Estimated by a model fitted to DFT

| Compound | Case | Theory | Remark | Thermodynamic charge transition level (+1/0) from the valence band [eV] |
|---|---|---|---|---|
| rhombohedral LaAlO3 | C replacing an Al atom paired with an extra, interstitial F atom | ML-HSE06 | shallow levels aren't counted | 0.94 |